Estimates for ideal, clean interfaces

At the ML-predicted r2SCAN+rVV10 level, rhombohedral NaHF$_2$(01-12) on a triclinic HfZrO$_4$(101) [baddeleyite (-101)] substrate shows an ideal work of separation of 1.2 J m-2.

According to ML-predicted r2SCAN+rVV10, cubic V$_3$Ge(110) on an orthorhombic PbZrO$_3$(100) substrate (remark: this method failed a lab check: work of separation) has an ideal work of separation of 2.6 J m-2.

According to ML-predicted r2SCAN+rVV10, cubic BaF$_2$(110) on a spinel ZnRh$_2$O$_4$(110) substrate has an ideal work of separation of 1.4 J m-2.

At the ML-predicted r2SCAN+rVV10 level, Re(0001) on B-ended ReB2(0001) (rhenium diboride structure) (remark: this method has passed no lab check, and failed one on pairs that react) shows an ideal work of separation of 4.9 J m-2.

At the ML-predicted r2SCAN+rVV10 level, P21/m Ta2Se3(10-1) on P21/c HfO2(10-1) (remark: this method failed a lab check: work of separation) shows an ideal work of separation of 0.6 J m-2.

According to ML-predicted r2SCAN+rVV10, zircon-type ZrSiO$_4$(100) on a tetragonal Ba$_2$ZrO$_4$(110) substrate has an ideal work of separation of 1.8 J m-2.

At the ML-predicted r2SCAN+rVV10 level, the baddeleyite-structured HfO$_2$(001)–Pd(001) interface (remark: this method failed a lab check: a work of adhesion's change between two substrates) shows an ideal work of separation of 1.5 J m-2.

At the ML-predicted r2SCAN+rVV10 level, P6/mmm ScB2(10-11) on P42/mnm CoGa3(001) shows an ideal work of separation of 3 J m-2.